All values below are estimates from a machine-learned model of what the named method would give, not calculations or measurements. Some random noise has been added.

In ML-estimated HSE06, the binding energy (positive if they attract) (between neutral defects) associated with Ag on the Ge site paired with H on the Ge site (Ag_Ge–H_Ge) in zinc-blende SiGe (long-range-ordered alloy) is 1.0 eV.
[ML-estimated HSE06] The interstitial trapping energy for interstitial F added to a single Te4V defect in Si (remark: all defects neutral) is about 1.0 eV.
The binding energy of the complex (neutral defects, positive = bound) obtained with ML-estimated HSE06 for the N_{Si}-B_{i} associate in zinc-blende Si0.5Ge0.5 (F-43m, cubic, an ordered alloy) is about 4.1 eV.
For the binding energy (isolated defects minus complex) for neutral pair from neutral constituents of substitutional arsenic adjacent to substitutional platinum in diamond cubic Si, ML-estimated HSE06 yields about 1.46 eV.
In the case of a complex of one vacancy and one Zn and two Sn on adjoining lattice sites in α-Ge (remark: all defects neutral), the total binding energy from ML-estimated HSE06 is 2.3 eV.
For the binding energy (positive if they attract) (between neutral defects) for Br on Ge's site next to H on Ge's site in zinc-blende SiGe (F-43m, an ordered alloy), the ML-estimated HSE06 value is about 2.5 eV.
Question: For a vacancy of Si next to Pt on Ge's site in zinc-blende SiGe (F-43m, an ordered alloy), what is the binding energy (positive if they attract) (between neutral defects) in ML-estimated HSE06? Answer: 1.9 eV.
For Cu on Ge's site next to In on Ge's site in diamond-cubic Ge (Fd-3m), we find the ML-estimated HSE06 E_bind for neutral defects (energy released on pairing) to be 0.50 eV.
For the E_bind for neutral defects (positive = bound) of a pair made of Pt on the Ge site and Au on the Si site in zinc-blende SiGe (chemically ordered alloy), ML-estimated HSE06 yields about 0.5 eV.
Using ML-estimated HSE06, we find that the binding energy of the complex for neutral defects (positive if bound) for Zr_Si–N_Si in diamond cubic Si is about 2.09 eV.
With ML-estimated HSE06, the binding energy Eb (isolated defects minus complex) for neutral pair from neutral constituents for the B-Zr pair (Bᵢ–Zrᵢ) in Si is about 2.1 eV.
Based on ML-estimated HSE06, the binding energy (positive if they attract) (between neutral defects) for the (Te_Ge–Crᵢ) defect complex in Ge is estimated at 0.9 eV.
